Surrogate-model predictions

ML-estimated r²SCAN+rVV10 predicts that the hexagonal TaB2(10-12)/cubic YZn(100) interface has a separation work of 3.66 J m⁻².
ML-estimated r²SCAN+rVV10 predicts that the rutile CoF2(100)/trigonal CaI2(0001) interface has a separation work of 0.18 J m⁻².
ML-estimated r²SCAN+rVV10 gives the hexagonal V2AlC(0001)/tetragonal AgLaOS(001) interface (remark: this method failed a lab check: work of separation) a separation work of 2.12 J m⁻².
ML-estimated r²SCAN+rVV10 predicts that the B20 PdGa(100)/cubic PtAl(100) interface has a separation work of 3.24 J m⁻².
ML-estimated r²SCAN+rVV10 predicts that the Sr(111)/MgCO3(10−14) (calcite type) interface (remark: this method failed a lab check: a work of adhesion's change between two substrates) has an ideal work of separation (W_sep) of 0.57 J m⁻².
ML-estimated r²SCAN+rVV10 gives the Al(001)/PtCoO2(11−20) (delafossite type) interface (remark: this method has passed no lab check, and failed one on pairs that react) an ideal work of separation (W_sep) of 3.32 J m⁻².
ML-estimated r²SCAN+rVV10 gives I4/mmm OsAl2(001) on R-3m KPrS2(10-14) a separation work of 0.8 J m⁻².
ML-estimated r²SCAN+rVV10 predicts that the hexagonal Nb2GaC(0001)/scheelite CaWO4(001) interface (remark: this method failed a lab check: work of separation) has a separation work of 2.21 J m⁻².
ML-estimated r²SCAN+rVV10 gives the hexagonal Ta2AlC(0001)/hexagonal MoS2(0001) interface (remark: this method failed a lab check: work of separation) a separation work of 2.35 J m⁻².
ML-estimated r²SCAN+rVV10 predicts that the antifluorite Rh2P(111)/hexagonal WC(11-20) interface has a separation work of 3.61 J m⁻².
ML-estimated r²SCAN+rVV10 predicts that the orthorhombic HfSi2(010)/antifluorite K2S(111) interface (remark: this method failed a lab check: work of separation) has a separation work of 0.33 J m⁻².
ML-estimated r²SCAN+rVV10 predicts that the rhombohedral GaF3(10-14)/β-KBiS2(11-20) interface has a separation work of 0.83 J m⁻².
ML-estimated r²SCAN+rVV10 predicts that the fcc Pb(100)/rhombohedral Bi2Se3(0001) interface (remark: this method failed a lab check: work of separation) has a separation work of 0.45 J m⁻².
ML-estimated r²SCAN+rVV10 gives the fcc Pt(111)/cubic SrSe(100) interface (remark: this method failed a lab check: work of separation) a separation work of 1.31 J m⁻².
ML-estimated r²SCAN+rVV10 gives Pm-3m KMnF3(100) on Pbam Bi2Al4O9(100) a separation work of 0.43 J m⁻².
ML-estimated r²SCAN+rVV10 gives the hexagonal NbB2(10-11)/tetragonal Ta2Se(001) interface a separation work of 0.67 J m⁻².
ML-estimated r²SCAN+rVV10 gives the TiN(001)/Ta2O5(110) (B-type pentoxide type) interface (remark: this method failed a lab check: a work of adhesion's change between two substrates) an ideal work of separation (W_sep) of 1.56 J m⁻².
ML-estimated r²SCAN+rVV10 predicts that the cubic TaC(100)/rock-salt LuN(100) interface (remark: this method failed a lab check: work of separation) has a separation work of 1.09 J m⁻².
ML-estimated r²SCAN+rVV10 gives the tetragonal Ta2Si(211)/hexagonal Ti(10-10) interface a separation work of 4.82 J m⁻².
ML-estimated r²SCAN+rVV10 gives Fm-3m PbTe(110) on P-4m2 CdZnTe2(100) [zincblende (110)] a separation work of 0.67 J m⁻².
ML-estimated r²SCAN+rVV10 gives the cubic YMg(111)/hexagonal Ho(0001) interface a separation work of 2.19 J m⁻².
ML-estimated r²SCAN+rVV10 predicts that the tetragonal WSi2(001)/monoclinic CoGe(100) interface has a separation work of 3.29 J m⁻².
ML-estimated r²SCAN+rVV10 gives the α-Pt2Si(112)/monoclinic Cu2SiSe3(010) interface (remark: this method failed a lab check: work of separation) a separation work of 1.58 J m⁻².
ML-estimated r²SCAN+rVV10 gives the orthorhombic YSi(010)/tetragonal Ta2Se(001) interface a separation work of 1.23 J m⁻².